Surrogate-model predictions

Q: What does estimated r2SCAN give for vacancy-mediated Se diffusion in C (Fd-3m) (diamond-cubic, on C's site, paired with a vacancy of C, charge -2)?
A: The activation energy for migration is 8.58 eV.

Q: What does ML-estimated HSE06 give for vacancy-mediated Cd diffusion in La2O3 (P-3m1) (hexagonal, on La's site, paired with a vacancy of La, charge -4)?
A: The migration barrier is 1.44 eV.

Q: What does ML-estimated r2SCAN give for S_O + V_O complex [-2] in Y2O3 (bixbyite)?
A: The long-range migration barrier is 2.76 eV.

Task: estimate the ML-r2SCAN meta-GGA result for migration of the vanadium interstitial in 3C-SiC (F-43m) (doubly positive).
Answer: migration barrier 2.48 eV

Q: What does ML-r2SCAN give for I migration by the interstitial mechanism in ZrSiO4 (I41/amd) (zircon-type, charge -1)?
A: The migration enthalpy is 0.26 eV.

Task: estimate the surrogate r2SCAN result for Si migration by the interstitial mechanism in InGaAs2 (P-4m2) (ordered zinc-blende, charge -2).
Answer: hopping barrier for long-range diffusion 0.86 eV

Task: estimate the ML-estimated r2SCAN result for Cr_int, q = +2 in Si (diamond-cubic).
Answer: diffusion barrier 0.9 eV

Task: estimate the ML-estimated HSE06 result for migration of interstitial nitrogen in GaP (F-43m) (zinc-blende, charge +1).
Answer: diffusion barrier 1.64 eV

Q: What does surrogate HSE06 give for Sn in interstitial configuration, q = 0 in LaAlO3 (rhombohedral)?
A: The energy barrier for diffusion (excluding formation) is 0.99 eV.

Q: What does ML-predicted r2SCAN give for F migration by the interstitial mechanism in NiSi2 (Fm-3m) (fluorite-type)?
A: The migration barrier is 0.74 eV.

Task: estimate the surrogate HSE06 result for Be on Cd moving with a neighbouring V_Cd with charge -2 in zinc-blende CdTe.
Answer: activation energy for migration 1.63 eV

Task: estimate the ML-r2SCAN result for Hf atom at an interstitial site carrying total charge +1 in WSe2 (P63/mmc) (bulk 2H).
Answer: activation energy for migration 1.88 eV

Q: What does estimated r2SCAN give for Fe on interstitial sites carrying total charge 0 in InGaZnO4 (ordered crystalline)?
A: The migration energy is 0.51 eV.

Q: What does ML-r2SCAN give for P atom at an interstitial site, q = -1 in BeO (wurtzite)?
A: The migration barrier is 1.52 eV.

Q: What does surrogate r2SCAN give for Ge atom at an interstitial site, q = 0 in ZnSe (F-43m) (zinc-blende)?
A: The hopping barrier for long-range diffusion is 0.66 eV.

Task: estimate the ML-predicted r2SCAN result for Y(i) in the +3 charge state in Al2O3 (corundum).
Answer: diffusion barrier 3.82 eV

Task: estimate the surrogate r2SCAN result for the interstitial Ge atom [0] in WS2 (P63/mmc) (bulk 2H).
Answer: long-range migration barrier 1.09 eV

Task: estimate the ML-estimated r2SCAN result for silicon hopping via vacancies in Co (P63/mmc) (hcp, on Co's site, paired with a vacancy of Co).
Answer: activation energy for migration 0.75 eV

Task: estimate the ML-predicted r2SCAN result for migration of interstitial He in ZnTe (F-43m) (zinc-blende, charge 0).
Answer: activation energy for migration 0.67 eV

Task: estimate the ML-r2SCAN result for Ta in interstitial configuration in charge state +5 in rutile TiO2.
Answer: energy barrier for diffusion (excluding formation) 1.36 eV

Q: What does surrogate HSE06 give for Br in interstitial configuration, q = +1 in LiTaO3 (rhombohedral)?
A: The hopping barrier for long-range diffusion is 1.09 eV.

Q: What does ML-estimated r2SCAN give for the interstitial N atom, q = -1 in YF3 (Pnma) (orthorhombic)?
A: The diffusion barrier is 0.72 eV.

Q: What does ML-predicted r2SCAN give for Mn migration by the interstitial mechanism in YOF (R-3m) (rhombohedral, charge +1)?
A: The migration barrier is 2 eV.

Task: estimate the ML-estimated r2SCAN result for migration of interstitial beryllium in ZrO2 (P42/nmc) (tetragonal, charge +2).
Answer: migration barrier 1.27 eV

Q: What does ML-estimated r2SCAN give for interstitially diffusing Be [+2] in Y3Al5O12 (garnet)?
A: The activation energy for migration is 0.89 eV.

Q: What does surrogate r2SCAN give for Mo migration by the interstitial mechanism in SnO2 (P42/mnm) (rutile, charge +6)?
A: The diffusion barrier is 1.31 eV.

Q: What does ML-r2SCAN give for interstitial Pd atoms carrying total charge +1 in GaAs (zinc-blende)?
A: The diffusion barrier is 0.26 eV.

Task: estimate the ML-r2SCAN result for Fe_Au with a neighbouring V_Au in fcc Au.
Answer: migration barrier 0.6 eV

Q: What does ML-r2SCAN give for Co atom at an interstitial site with charge +1 in Cu2O (Pn-3m) (cuprite)?
A: The long-range migration barrier is 0.71 eV.

Task: estimate the surrogate HSE06 result for migration of interstitial nitrogen in Sc2O3 (Ia-3) (bixbyite, charge +1).
Answer: activation energy for migration 1.81 eV

Task: estimate the estimated r2SCAN result for Te_O + V_O complex with charge 0 in HfO2 (Pca21) (polar orthorhombic).
Answer: rate-limiting migration barrier 3.13 eV

Q: What does ML-estimated r2SCAN give for interstitial N atoms in charge state 0 in ZnO (wurtzite)?
A: The migration barrier is 1.64 eV.